"In$_{0.9}$Ga$_{0.1}$As","ML-estimated index of refraction","3.67"
Property summary for Re$_2$NbAlTa$_2$ (#194): ML-estimated lattice constant, 4.638 Å.
Under ambient conditions, Zn$_2$SiS$_4$ has an ML-estimated band gap E_g of 3.70 eV.
For comparison, EuNiAs has an ML-estimated volume per atom of 20 Å³ per atom.
The ML-estimated forbidden gap of Nd2AlVC2O11 takes the value 4.66 electron-volts.
Keep in mind that the ML-estimated band gap E_g of FeRh$_2$Se$_4$ is 0.25 eV.
It is well established that the ML-estimated Debye characteristic temperature of La$_3$Rh$_4$Ge$_{13}$ is 294 kelvins.
Moreover, Cs$_2$IrF$_8$ [#62] has an ML-estimated atomic volume Ω of 19.14 Å³/atom.
The ML-estimated melting point of Y$_2$IrIn$_8$ is 1597 K (room temperature).
// Bi$_{0.63}$Sb$_{1.37}$Te$_3$: ML-estimated fundamental gap is 0.13 electron volts
Hi all, just a reminder that the ML-estimated characteristic Debye temperature of Te2AlI is 147 K.
The ML-estimated band-gap energy of BeAl$_{1.25}$B$_{0.75}$O$_4$ is 8.9 eV (room temperature).